Learned estimates of DFT results for known or invented materials (not simulated directly):

ZrSi₂(010) (Cmcm)/InN(112̄0) (P6₃mc) junction, fit 2 | ML-r²SCAN+rVV10 (remark: this method failed a lab check) | W_sep 2.78 J/m²
KGeSe2 (space group P-421m), (201) surface | ML-r²SCAN+rVV10 | surface energy γ 0.34 J/m²
Mg7CdZn56O64 (space group Cm), Mg on Cd's site | ML-r²SCAN with HSE06 band edges (remark: further charges may be stable) | (-/0) CTL above the VBM 3.43 eV
intermetallic Dy₂Ho₂Ir₃ (space group I2₁3, no. 199) | ML-r2SCAN | K0 104 GPa
WGa2Te4 (space group R3m) | ML-r²SCAN+rVV10 | rigidity modulus 21.2 GPa
amorphous Zr45Si32La19Hf4 oxide | ML-r2SCAN (remark: a learned potential made the glass) | dielectric constant κ (static) 16.1
CoAl(111) (Pm3̄m) on top of Rb₂PbCl₆(111) (Fm3̄m) | ML-r²SCAN+rVV10 with HSE06 band edges (remark: this method failed a lab check) | electron barrier height -0.46 eV
Ca4Te3Po (space group R3m), (11-20) surface | ML-r²SCAN+rVV10 | valence band maximum below the vacuum level 5.00 eV
Cl4 Rb2 Se1 (space group P4/mmm, no. 123) | ML-r²SCAN+U | predicted bandgap 2.36 eV
Au2 In6 O17 Sb2 (space group Ia3̄, no. 206) | ML-r2SCAN | K0 177 GPa
Al₀.₈Ta₀.₂O₁.₇/GaSb stack | ML-r²SCAN with hybrid band edges (remark: a learned potential made the glass; this method failed a lab check) | electron injection barrier 2.24 eV
KₓAg₁₋ₓTaO₃ (x = 0.5)–NaNbO₃ heterointerface, strained to K₀.₅Na₀.₅TaO₃ (001) | an ML model of a dielectric-dependent hybrid+SOC (remark: this method failed a lab check) | VBM of K₀.₅Ag₀.₅TaO₃ relative to NaNbO₃ 0.15 eV